# Neural-network predictions for possibly hypothetical materials

Compound & Symmetry & System & Functional & Remark & Result \\
\hline
cubic TaC (100) on a monoclinic V$_2$O$_5$ (001) substrate & - & - & ML-r2SCAN+rVV10 with HSE06 band edges & this method failed a lab check & Schottky barrier Φ$_p$ 2.45 eV \\
Ti$_7$N$_9$ & #166 & - & ML-DFT (r2SCAN) & - & longitudinal speed of sound 9.50 km/s \\
CaBaS$_2$ & #166 & temp. 300 K & ML-r2SCAN+rVV10 & - & frequency at 50% cumulative lattice thermal conductivity 53.6 1/cm \\
HCl (hydrogen chloride) & #15 & - & ML-r2SCAN with spin–orbit coupling & - & SOC-corrected r2SCAN band gap 6.69 eV \\